Machine-learning estimates, not calculations

ML-estimated HSE06 run on alpha-Al2O3 in R-3c, nearest-neighbor pair of sulfur on the oxygen site and manganese in place of one aluminum atom (remark: shallow levels aren't counted) finished: transition level for +1/0 relative to the VBM = 2.37 eV
ML-HSE06 run on wurtzite GaN, Ca substituting for Ga beside C in place of one Ga atom (remark: shallow levels aren't counted) finished: location of ε(+1/0) above the valence band edge = 0.83 eV
surrogate HSE06 run on monoclinic HfO2 in P21/c, nearest-neighbour pair of the C_Hf substitutional defect and an interstitial Mn atom (remark: shallow levels aren't counted) finished: +2/+1 ionization level above the VBM = 2.52 eV
ML-predicted HSE06 run on 4H-SiC in P63mc, Bi replacing a C atom paired with a C interstitial (remark: shallow levels aren't counted) finished: transition level above valence band (+1/0) = 1.94 eV